These calculated values have been blurred a little, so none is exact

1. baddeleyite (ZrO2), Ti on Zr's site next to a vacancy of Zr: approximate HSE06 (remark: the host may rearrange around Ti_Zr–v_Zr(0); Ti_Zr–v_Zr can rearrange into a lower defect; the host may rearrange around v_Zr(0); v_Zr can rearrange into a lower defect) binding energy (positive if they attract) (Ti_Zr(0) + v_Zr(0) → Ti_Zr–v_Zr(0)) 0.54 eV
2. polar orthorhombic HfO2, Br_int in charge state -1: approximate HSE06 (remark: In r2SCAN a form with the displaced host atom further from the guest, or the host further rearranged, lies up to 0.3 eV below the lowest compact form) migration energy (along [0 0 1]) 0.96 eV
3. InGaZnO4 (space group P2/m), nearest-neighbor pair of a fluorine atom at an interstitial site and tin replacing a gallium atom, an ordered alloy: approximate HSE06 (remark: F_i can rearrange into a lower defect) charge-neutral pair binding energy 3.14 eV
4. anatase (TiO2), complex of a N_O substitution and substitutional N on the O sublattice: approximate HSE06 (remark: N_O–N_O(+8) has rearranged away from the named sites; N_O–N_O(+8) may not be converged; N_O–N_O(+6) may not be converged; a level of N_O–N_O may be missing) (+8/+6) level measured from the valence band maximum 0.91 eV
5. w-AlN, C on the N site paired with Li substituting for Al: approximate HSE06 (remark: C_N–Li_Al(+2) has rearranged away from the named sites; C_N–Li_Al can rearrange into a lower defect) transition level above valence band (+2/-1) 1.44 eV
6. 4H-SiC (space group No. 186), silicon-site vanadium paired with hydrogen at an interstitial site: approximate HSE06 E$_b$ (> 0 is attractive) for neutral pair from neutral constituents 1.57 eV
7. α-Al2O3, Y in place of one Al atom beside C at an O site: approximate HSE06 (remark: C_O–Y_Al(+4) may not be converged; the host may rearrange around C_O–Y_Al(+4); C_O(+4) may not be converged) stabilization energy of the pair in C_O(+4) + Y_Al(0) → C_O–Y_Al(+4) 0.92 eV
8. alpha-SnO (space group P4/nmm), single Ga atom replacing Sn directly beside K at a site normally held by Sn: approximate HSE06 position of the 0/-2 level above the VBM 0.82 eV
9. α-quartz SiO2, Hf_Si-O_i complex: approximate HSE06 (remark: Hf_Si–O_i(+1) is lower with its parts further apart) binding energy (positive if they attract) (Hf_Si(0) + O_i(+1) → Hf_Si–O_i(+1)) 0.72 eV
10. zinc-blende GaAs (space group F-43m), complex of one C atom in place of a host As atom and the C-on-As substitution at nearest-neighbour separation: approximate HSE06 complex binding energy with E_F at the valence band's top -1.03 eV
11. 2H-MoS2 (space group P63/mmc), nearest-neighbour pair of the P_S substitutional defect and Ta on the Mo sublattice: approximate HSE06 location of ε(-1/-2) above the valence band edge 0.99 eV
12. hexagonal GaN, Ge on Ga's site next to Li on Ga's site: approximate HSE06 binding energy (positive if they attract) (between neutral defects) 3.2 eV
13. Hf0.5Zr0.5O2 in hafnia's polar orthorhombic form, with Hf and Zr in alternate (001) planes, substitutional Al on the Zr site adjacent to the Ta-on-Hf substitution: approximate HSE06 (remark: the host may rearrange around Al_Zr–Ta_Hf(+2)) position of the +2/+1 level above the VBM 0.38 eV
14. cubic Y2O3, Hf on Y's site next to Hf on Y's site: approximate HSE06 binding energy of the pair in charge state +1 -0.31 eV
15. zinc-blende InP, nearest-neighbour pair of an empty P lattice site and Zn occupying one In site: approximate HSE06 binding energy of the +2 complex 1.12 eV
16. β-Ga2O3, Al on Ga's site next to interstitial Ga: approximate HSE06 +3/+1 level, VBM-referenced 3.11 eV
17. silicon, 1NN complex of substitutional Te on the Si site with the Ge-on-Si substitution: approximate HSE06 equilibrium binding energy at mid-gap 0.17 eV
18. fluorite CaF2, O in place of one F atom beside substitutional O on the F sublattice: approximate HSE06 (remark: the host may rearrange around O_F(+2)) binding energy (positive if they attract) (Fermi level at the host's own trapped hole's level) 2.83 eV
19. wurtzite ZnO, extra H atom between lattice sites directly beside Cu occupying one Zn site: approximate HSE06 transition level for +1/0 relative to the VBM 1.76 eV
20. In2O3, Mg on the In site paired with a In vacancy, q = -4, bixbyite: approximate r2SCAN (remark: The guest and the vacancy have formal charges of one sign, so they may repel, and be kept together only by the definition) long-range migration barrier (in all three dimensions) 1.6 eV